* In₃TiZr₂ (131) surface (Cmmm): ML-r2SCAN WF 4.15 eV